These notes report only estimates from a machine-learned model of what the named methods would give, not calculations or measurements. Some random noise has been added.

If estimated HSE06 is used for the defect in silicon made by adding a single B interstitial to a dopant-vacancy complex of composition Te3V, the resulting sequential binding energy (energy with which the preformed neutral cluster holds one further neutral interstitial) is 1.6 eV.
In estimated HSE06, the binding energy (neutral pair relative to its separate neutral parts, positive if bound) associated with the nearest-neighbour pair of an interstitial Mn atom and the B interstitial in Ge (Fd-3m) is about 2.8 eV.
For an extra S atom between lattice sites paired with the S interstitial at nearest-neighbour distance in SiGe, ordered as zinc blende (the real alloy is random), the pairing energy (isolated neutral defects minus neutral pair, positive if bound) expected from estimated HSE06 is 0.8 eV.
The estimated HSE06 number for the neutral-interstitial binding energy of a cluster of four Be substituted next to a vacancy in Si after capturing interstitial Fe is 2.5 eV.
What does estimated HSE06 give for the binding energy (energy released when two neutral defects form a neutral pair) of a complex of substitutional Cu and the Zn_Si substitutional defect at nearest-neighbour separation in silicon? about 1.2 eV.
For one B atom in an interstitial position added to a cluster of three Sb substituted next to a vacancy in Ge (Fd-3m), we find the estimated HSE06 interstitial detachment energy (cost of moving the added interstitial far from the cluster, all species neutral) to be 3.75 eV.
In the estimated HSE06 description of the In_Si substitutional defect next to one C atom in place of a host Si atom in silicon (remark: all defects neutral), the defect-pair binding energy is 0.7 eV.
Within the estimated HSE06 approximation, the complex binding energy (sum of the two neutral formation energies minus that of the neutral pair) for a pair of adjacent defects in germanium comprising Br at a site normally held by Ge and the Zr-on-Ge substitution takes the value about 2.4 eV.
For one Al atom in an interstitial position attached to a vacancy with three Te on neighbouring lattice sites in germanium, the neutral-interstitial binding energy at the estimated HSE06 level of theory is 1.5 eV.
Method: estimated HSE06; property: capture energy (drop in energy on adding one neutral interstitial to the neutral cluster); structure: a single Cl interstitial trapped by a cluster of four N substituted next to a vacancy in Ge (Fd-3m); value: 2.99 eV.
Going by estimated HSE06, the stepwise interstitial binding energy for silicon containing an interstitial O atom attached to a vacancy decorated with one In on adjacent substitutional sites (remark: all defects neutral) should be 1.79 eV.
The pair binding energy obtained with estimated HSE06 for an extra Zn atom between lattice sites paired with a substitutional F atom at nearest-neighbour distance in Si (Fd-3m) (remark: all defects neutral) is 3.85 eV.
For a system consisting of Ge (Fd-3m) with one Ta atom in place of a host Ge atom sitting right next to Fe substituting for Ge, the estimated HSE06 binding energy (energy released when two neutral defects form a neutral pair) is 2.0 eV.
